# Surrogate-model predictions for known or invented materials (not simulated directly)

Calculations on 4H-SiC with an Al$_{0.9}$Ge$_{0.1}$O$_{1.55}$ overlayer with ML-r²SCAN with hybrid band edges (remark: a learned potential made the glass; this method failed a lab check) yield a conduction-edge offset (Al$_{0.9}$Ge$_{0.1}$O$_{1.55}$ relative to 4H-SiC) of 0.8 eV. Calculations on 4H-SiC with an In$_{0.9}$Zr$_{0.1}$O$_{1.55}$ overlayer with ML-r²SCAN with hybrid band edges (remark: a learned potential made the glass; this method failed a lab check) yield a conduction-edge offset (In$_{0.9}$Zr$_{0.1}$O$_{1.55}$ relative to 4H-SiC) of -1.8 eV. Calculations on Si with a Sc$_{0.6}$Al$_{0.4}$O$_{1.5}$ overlayer with ML-r²SCAN with hybrid band edges (remark: a learned potential made the glass; this method failed a lab check) yield a conduction-edge offset (Sc$_{0.6}$Al$_{0.4}$O$_{1.5}$ relative to Si) of 1.7 eV. Calculations on GaN with a Ba$_2$La$_2$O$_5$ overlayer with ML-r²SCAN with hybrid band edges (remark: a learned potential made the glass; this method failed a lab check) yield a conduction-edge offset (Ba$_2$La$_2$O$_5$ relative to GaN) of 1.2 eV. Calculations on Ge with a Ta$_{0.8}$Nb$_{0.2}$O$_{2.5}$ overlayer with ML-r²SCAN with hybrid band edges (remark: a learned potential made the glass; this method failed a lab check) yield a conduction-edge offset (Ta$_{0.8}$Nb$_{0.2}$O$_{2.5}$ relative to Ge) of 1.4 eV. Calculations on amorphous Nb0.7Zr0.3O2.35 on monolayer MoTe2 with ML-r²SCAN with hybrid band edges (remark: a learned potential made the glass; this method failed a lab check) yield a conduction-edge offset (Nb$_{0.7}$Zr$_{0.3}$O$_{2.35}$ relative to MoTe$_2$) of 0.0 eV. With ML-r²SCAN with hybrid band edges, we obtain for AlGaAs$_2$ with a Ho$_{0.6}$Al$_{0.4}$O$_{1.5}$ overlayer (remark: a learned potential made the glass; this method failed a lab check; 4f levels left out) a conduction-edge offset (Ho$_{0.6}$Al$_{0.4}$O$_{1.5}$ relative to AlGaAs$_2$) of 1.4 eV. With ML-r²SCAN with hybrid band edges, we obtain for 1L-MoS$_2$ with a Sc$_{0.6}$Zr$_{0.4}$O$_{1.7}$ overlayer (remark: a learned potential made the glass; this method failed a lab check) a conduction-edge offset (Sc$_{0.6}$Zr$_{0.4}$O$_{1.7}$ relative to MoS$_2$) of 2.4 eV. Calculations on amorphous Sn0.7Er0.3O1.85 on 4H-SiC with ML-r²SCAN with hybrid band edges (remark: a learned potential made the glass; this method failed a lab check; 4f levels left out) yield a conduction-edge offset (Sn$_{0.7}$Er$_{0.3}$O$_{1.85}$ relative to 4H-SiC) of -1.5 eV. With ML-r²SCAN with hybrid band edges, we obtain for amorphous Ba0.7Mg0.3O1 on Ge (remark: a learned potential made the glass; this method failed a lab check) a conduction-edge offset (Ba$_{0.7}$Mg$_{0.3}$O$_1$ relative to Ge) of 2.1 eV. Calculations on 4H-SiC with a Sm$_{0.8}$Tm$_{0.2}$O$_{1.5}$ overlayer with ML-r²SCAN with hybrid band edges (remark: a learned potential made the glass; this method failed a lab check; 4f levels left out) yield a conduction-edge offset (Sm$_{0.8}$Tm$_{0.2}$O$_{1.5}$ relative to 4H-SiC) of -0.3 eV. Calculations on GaAs with a Sr$_{0.6}$Ti$_{0.4}$O$_{1.4}$ overlayer with ML-r²SCAN with hybrid band edges (remark: a learned potential made the glass; this method failed a lab check) yield a conduction-edge offset (Sr$_{0.6}$Ti$_{0.4}$O$_{1.4}$ relative to GaAs) of 1.9 eV.